Estimates from a network trained on simulations for known or invented materials (not first-principles results)

a-Ga33Sb6As5Se28Te28 / ML-r2SCAN+D3 (remark: a learned potential made the glass) / E_form: -0.35 eV/atom
Ru5Sc6(123) surface in Immm / ML-PBEsol / γ_surf: 1.86 J/m2
cubic strontium oxide (100) deposited on rhombohedral Ba3P2O8(0001) / ML-r2SCAN+rVV10 (remark: this method failed a lab check) / interfacial work of separation: 0.52 J/m2
Li2ZnSnO4 in I-42m, Zn on Li's site / ML-HSE06 (remark: further charges may be stable) / transition level ε(+/0) measured from the VBM: 3.38 eV
GaAuAg2 in P4/mmm / ML-r²SCAN / ħω_p: 8.06 eV
NH4SmHP3O10 in P-1 / ML-r2SCAN+rVV10 / formation enthalpy: -2.10 eV/atom
TiSc2MgS6(10-11) surface in R-3 / ML-r2SCAN+rVV10 / ionization potential: 6.37 eV
hexagonal zinc(0001)/rhombohedral gallium fluoride (10-14), coincidence cell 2 / ML-r2SCAN+rVV10 with HSE06 band edges (remark: this method failed a lab check) / Schottky barrier Φ_n: 0.85 eV
CoTi3 in Pm-3m, (111) surface / ML-RPBE / ΔE_H (RPBE): -0.95 eV
bismuth vanadium tetraoxide in I4_1/amd, O vacancy, at the defect's most favorable μ limit / ML-r2SCAN with HSE06 band edges (remark: further charges may be stable) / E_form (E_F at midgap): 0.34 eV
amorphous 43.9Al2O3-18.7Nb2O5-29.3HfO2-8.1SiO2 (mol%) / ML-r2SCAN+rVV10 (remark: a learned potential made the glass) / E_form: -3.20 eV/atom
Ca5Al2Sb6 in Pbam, (041) surface / an ML model of the study of adsorption in HSE06+D4 (starting from r2SCAN+rVV10's structures) / HSE06-D4 E_ad of H: -0.54 eV
chromium(III) vanadate(010) surface in P2/c, from the bulk band edges / ML-HSE06 / ionization potential: 7.44 eV
In27AsP26 in F-43m, In on P's site / ML-r2SCAN with HSE06 band edges (remark: further charges may be stable) / transition level ε(+/0) measured from the VBM: 0.63 eV
monolayer gallium selenide on an iridium(110) electrode / ML-r2SCAN+rVV10 / rigid work of separation: 1.27 J/m2
Pd2IrRh(0001) surface in R3m / ML-r²SCAN / workfunction: 5.03 eV
MgLa4Te7(001) surface in C2/m / ML-r²SCAN / ΔE_OH* (r2SCAN): -0.38 eV
BaBiAgSe3 in P2_1/m / ML-r2SCAN+rVV10 / electron effective mass: 0.33 m₀
TaBa2N3(131) surface in Cmce / ML-r²SCAN / γ_surf: 0.85 J/m2
AgLaGeSe3 in Cmcm / ML-r2SCAN+rVV10 / electron effective mass: 0.45 m₀
RbVI3 in P63cm / ML-r2SCAN+U+rVV10 / electron effective mass: 11.8 m₀
CuCaSrO2I2 in P4nc / ML-r2SCAN+U / estimated band gap: 1.01 eV
W3Pd/zirconia / ML-r²SCAN (remark: a learned potential made the glass; this method failed a lab check) / effective work function of the metal on the dielectric: 4.16 eV
a-Sb44As7Se29Te20 / ML-r2SCAN+rVV10 (remark: a learned potential made the glass) / mass density ρ_m: 5.58 g/cm^3